Estimated by a model fitted to DFT

According to estimated HSE06, the +2 state of the C_O–V_O complex in MgO in Fm-3m (rock-salt) has a rate-limiting migration barrier of 3.07 eV.

According to surrogate r2SCAN, mobile interstitial Mn [+3] in Al2O3 in C2/m (θ-phase) has a migration enthalpy of 0.94 eV.